Estimates for ideal, clean interfaces

InGaAs$_2$ (100) [zincblende (110)] with a ZnIn$_2$Te$_4$ (001) overlayer by estimated r²SCAN+rVV10 → W$_{sep}$ 0.62 J/m²
Ti$_3$AlC$_2$ (0001) with a Ti$_5$Al$_2$C$_3$ (0001) overlayer by estimated r²SCAN+rVV10 → W$_{sep}$ 4.61 J/m²
Nb$_5$B$_6$ (010) with a Zn (0001) overlayer by estimated r²SCAN+rVV10 → W$_{sep}$ 3.41 J/m²
cubic CuI (110) with a ScNbO$_4$ (110) overlayer by estimated r²SCAN+rVV10 → W$_{sep}$ 0.38 J/m²
Pm-3m SrHg(111) on Pm-3m LaSn3(100) by estimated r²SCAN+rVV10 → W$_{sep}$ 1.47 J/m²
interface between Pd (001) and Sn-terminated Zr$_2$SnC (0001) (211 MAX structure) by estimated r²SCAN+rVV10 (remark: this method has passed no lab check, and failed one on pairs that react) → W$_{sep}$ 4.03 J/m²
V(110) on MoSi-ended Mo3Si(001) (A15 structure) by estimated r²SCAN+rVV10 (remark: this method has passed no lab check, and failed one on pairs that react) → W$_{sep}$ 5 J/m²
KYS$_2$ (0001) with a TiAlN$_2$ (110) [rock salt (100)] overlayer by estimated r²SCAN+rVV10 (remark: this method failed a lab check: work of separation) → W$_{sep}$ 0.11 J/m²